These calculated values have been blurred a little, so none is exact

When a single Mg atom replacing Ga next to the As monovacancy in zinc-blende GaAs is calculated with approximate HSE06 (remark: v_As can rearrange into a lower defect), the binding energy evaluated at mid-gap is 0.96 eV.
We ran approximate HSE06 on S on Si's site next to Zn on Si's site in silicon and found that its binding energy in the neutral charge state is 3.04 eV.